NaY2OF5 (P3m1)
functional: ML-r2SCAN meta-GGA
electronic dielectric constant: 2.48